crystal & theory & valence band lineup (CdGeAs$_{2}$ measured from MgO$_{2}$H$_{2}$) [eV] \\
\hline
CdGeAs$_{2}$(110)/MgO$_{2}$H$_{2}$(0001) stack & ML-r2SCAN+rVV10 with HSE06 band edges & 0.57 \\